{"formula": "KMo3O6(PO4)2", "sg": "P2_1/m", "case": "(010) slab, from the bulk band edges", "xc": "ML-HSE", "ionization energy [eV]": 6.37}
{"formula": "C20H12F6O4", "sg": "P-1", "case": "(1-10) slab, from the bulk band edges", "xc": "ML-HSE", "ionization energy [eV]": 6.36}
{"formula": "SrZr(PO4)2", "sg": "C2/m", "case": "(20-1) slab, from the bulk band edges", "xc": "ML-r²SCAN", "ionization energy [eV]": 8.37}
{"formula": "Ca2CuWO6", "sg": "P2_1/c", "case": "(10-1) slab, from the bulk band edges", "xc": "ML-r2SCAN+U", "ionization energy [eV]": 6.21}
{"formula": "Hg3O2", "sg": "Cc", "case": "(110) slab, from the bulk band edges", "xc": "ML-r2SCAN+rVV10", "ionization energy [eV]": 5.67}
{"formula": "NbVO4F2", "sg": "P-1", "case": "(100) surface, from the bulk band edges", "xc": "ML-HSE", "ionization energy [eV]": 10.01}
{"formula": "SrV2O6", "sg": "Pbcn", "case": "(110) surface, from the bulk band edges", "xc": "ML-r²SCAN", "ionization energy [eV]": 7.73}
{"formula": "RuSeS", "sg": "P213", "case": "(100) surface, from the bulk band edges", "xc": "ML-r²SCAN", "ionization energy [eV]": 5.38}
{"formula": "MgCu4O5", "sg": "P3m1", "case": "(11-20) slab, from the bulk band edges", "xc": "ML-r²SCAN", "ionization energy [eV]": 5.06}
{"formula": "Mg2Co3O8", "sg": "P63mc", "case": "(10-10) surface, from the bulk band edges", "xc": "ML-r2SCAN+U", "ionization energy [eV]": 7.07}
{"formula": "BaPd2O3", "sg": "I4_1/amd", "case": "(001) slab, from the bulk band edges", "xc": "ML-r²SCAN", "ionization energy [eV]": 3.55}
{"formula": "CaMgNiH4", "sg": "P2_13", "case": "(210) slab, from the bulk band edges", "xc": "ML-r²SCAN", "ionization energy [eV]": 4.21}
{"formula": "C12H8K2FeN8", "sg": "C2/c", "case": "(001) slab, from the bulk band edges", "xc": "ML-r2SCAN+rVV10", "ionization energy [eV]": 5.49}
{"formula": "Zr2WO6", "sg": "P-1", "case": "(011) slab, from the bulk band edges", "xc": "ML-r2SCAN+U", "ionization energy [eV]": 5.37}
{"formula": "V2Ge2S5", "sg": "Pna2_1", "case": "(010) slab, from the bulk band edges", "xc": "ML-HSE", "ionization energy [eV]": 5.49}
{"formula": "Ca2Zn2As3", "sg": "C2/m", "case": "(010) slab, from the bulk band edges", "xc": "ML-r²SCAN", "ionization energy [eV]": 3.69}
{"formula": "SrMg2O3", "sg": "R-3m", "case": "(01-12) surface, from the bulk band edges", "xc": "ML-HSE", "ionization energy [eV]": 4.68}
{"formula": "Zn2HgSnS4", "sg": "I-42m", "case": "(102) surface, from the bulk band edges", "xc": "ML-HSE", "ionization energy [eV]": 5.60}
{"formula": "SrCu2(SeO3)2Cl2", "sg": "P2_1", "case": "(101) slab, from the bulk band edges", "xc": "ML-HSE", "ionization energy [eV]": 7.69}
{"formula": "ZrWTeO8", "sg": "P1", "case": "(110) slab, from the bulk band edges", "xc": "ML-HSE", "ionization energy [eV]": 9.37}
{"formula": "Cs2MgCl4", "sg": "R3c", "case": "(21-31) surface, from the bulk band edges", "xc": "ML-HSE", "ionization energy [eV]": 7.42}
{"formula": "BiB9N", "sg": "P3_112", "case": "(0001) slab, from the bulk band edges", "xc": "ML-HSE", "ionization energy [eV]": 4.91}
{"formula": "CuP15", "sg": "P-1", "case": "(1-10) slab, from the bulk band edges", "xc": "ML-HSE", "ionization energy [eV]": 5.48}
{"formula": "Fe11O12", "sg": "P-1", "case": "(01-3) slab, from the bulk band edges", "xc": "ML-r2SCAN+U", "ionization energy [eV]": 4.31}
{"formula": "Ba3AgPaS6", "sg": "R-3c", "case": "(11-20) slab, from the bulk band edges", "xc": "ML-r2SCAN+rVV10", "ionization energy [eV]": 3.85}
{"formula": "LaRbTiO4", "sg": "P4/nmm", "case": "(001) slab, from the bulk band edges", "xc": "ML-r²SCAN", "ionization energy [eV]": 3.80}
{"formula": "Li2SiF6", "sg": "P42/mnm", "case": "(101) surface, from the bulk band edges", "xc": "ML-HSE", "ionization energy [eV]": 10.55}
{"formula": "Al2VO(BO3)2", "sg": "R32", "case": "(11-20) slab, from the bulk band edges", "xc": "ML-r²SCAN", "ionization energy [eV]": 4.78}
{"formula": "Y7H2O7F5", "sg": "C2/m", "case": "(31-1) surface, from the bulk band edges", "xc": "ML-HSE", "ionization energy [eV]": 6.25}
{"formula": "SrSiO3", "sg": "P21/c", "case": "(100) surface, from the bulk band edges", "xc": "ML-HSE", "ionization energy [eV]": 7.98}
{"formula": "Ba2CaGe3O6", "sg": "Fmmm", "case": "(110) slab, from the bulk band edges", "xc": "ML-r²SCAN", "ionization energy [eV]": 3.63}
{"formula": "Sr4Ce4O11(O2)", "sg": "R3m", "case": "(11-20) slab, from the bulk band edges", "xc": "ML-r2SCAN+U", "ionization energy [eV]": 4.45}